crystal & space group & functional & predicted lowest direct bandgap [eV] \\
\hline
GeS18Si2Zn12 & P1 & ML-HSE06 hybrid DFT & 3.22 \\
Ba3Ga2LaN7Sc2 & P21 & ML-HSE06 hybrid DFT & 2.96 \\
As4InMg3Y & R3m & ML-r2SCAN+rVV10 & 0.89 \\
F17Fe8Mn3O5 & C2221 & ML-r2SCAN+U & 1.34 \\
N15Nb5O5Ta2Zr5 & Cm & ML-r2SCAN meta-GGA & 1.69 \\
Ca3CoNb2O9 & P-3m1 & ML-HSE06 hybrid DFT & 3.00 \\
F14Ni4PtZn & P4/mbm & ML-r2SCAN meta-GGA & 2.19 \\
Cs3Se4Ta & I-43m & ML-r2SCAN meta-GGA & 2.78 \\
Cr2N10Ra5Zn5 & Pnma & ML-r2SCAN meta-GGA & 0.53 \\
BaMnOS & Cmc21 & ML-HSE06 hybrid DFT & 3.37 \\
RaCa3ZrFe10O16 & Cc & ML-r2SCAN+U & 1.80 \\
Na3Sc(BO3)2 & P21/c & ML-r2SCAN meta-GGA & 4.50 \\
BaO8RuS2 & P-3 & ML-HSE06 hybrid DFT & 3.75 \\
H14O2SSi12 & P-1 & ML-r2SCAN+rVV10 & 2.80 \\
HgO6Os2 & C2/m & ML-HSE06 hybrid DFT & 1.54 \\
BaNNaO5TaV & P4mm & ML-r2SCAN+rVV10 & 1.73 \\
CuAlTeSe & I212121 & ML-r2SCAN+rVV10 & 1.14 \\
Mn12Nb8O43V6 & Pbcn & ML-r2SCAN+rVV10 & 0.47 \\
CsP3SnTh & Cmcm & ML-r2SCAN+rVV10 & 1.02 \\
B4CoH16Ni & C2/c & ML-HSE06 hybrid DFT & 3.95 \\
CKNS & Ima2 & ML-r2SCAN meta-GGA & 4.75 \\
Ag3BiCu2P4S13 & Pca21 & ML-r2SCAN meta-GGA & 1.64 \\
F6Li3U & Ama2 & ML-HSE06 hybrid DFT & 2.93 \\
C9H18N2O3S & P-1 & ML-r2SCAN+rVV10 & 4.83 \\